Neural-network predictions for materials that may not exist (not simulated directly):

ML-HSE run on B2O3 (space group P3121), B_i (remark: further charges may be stable) finished: ε(0/1+) − Ev = 4.69 eV
ML-r²SCAN+rVV10 with HSE06 band edges run on Cu2CdGeTe4 (space group I-42m), H_i (remark: further charges may be stable) finished: ε(0/1+) − Ev = 0.55 eV
ML-r²SCAN with HSE06 band edges run on PbO3 (space group Aea2), V_Pb (remark: further charges may be stable) finished: ε(0/1+) − Ev = 0.95 eV
ML-r²SCAN with HSE06 band edges run on CdSiP2 (space group I-42d), In_Cd (remark: further charges may be stable) finished: ε(0/1+) − Ev = 2.00 eV
ML-HSE run on WO(P2O7) (space group C2/m), Cl_O (remark: further charges may be stable) finished: ε(0/1+) − Ev = 2.54 eV
ML-HSE run on CuGaTeSe (space group Cc), Mg_Cu (remark: further charges may be stable) finished: ε(0/1+) − Ev = 1.35 eV
ML-HSE run on Zn2V2O7 (space group C2/c), Al_Zn (remark: further charges may be stable) finished: ε(0/1+) − Ev = 3.06 eV
ML-DD-RSH-CAM run on LaTaO4 (space group P21/c), W_Ta (remark: further charges may be stable) finished: ε(0/1+) − Ev = 4.20 eV
ML-HSE run on ScAlSe3 (space group Cmc21), Zn_Sc (remark: further charges may be stable) finished: ε(0/1+) − Ev = 0.12 eV
ML-HSE run on CaCdAlAsS2 (space group R3m), Zr_Cd (remark: further charges may be stable) finished: ε(0/1+) − Ev = 1.64 eV
ML-r²SCAN+rVV10 with HSE06 band edges run on P (space group P-1), Ga_P (remark: further charges may be stable) finished: ε(0/1+) − Ev = 0.40 eV
ML-DD-RSH-CAM run on Cs2PdO2 (space group Immm), V_O (remark: further charges may be stable) finished: ε(0/1+) − Ev = 1.50 eV
ML-r²SCAN with HSE06 band edges run on CsK2Nd(VO4)2 (space group P-3m1), Vac_O (remark: further charges may be stable; 4f levels left out) finished: ε(0/1+) − Ev = 4.08 eV
ML-HSE run on ordered W0.5Mo0.5Se2 (space group Cmm2), Li_i (remark: further charges may be stable) finished: ε(0/1+) − Ev = 1.41 eV
ML-HSE run on Sr3CaO4 (space group Cmmm), La on Sr's site (remark: further charges may be stable) finished: ε(0/1+) − Ev = 4.86 eV
ML-HSE run on YBi2O4Br (space group P4/mmm), C_O (remark: further charges may be stable) finished: ε(0/1+) − Ev = 1.91 eV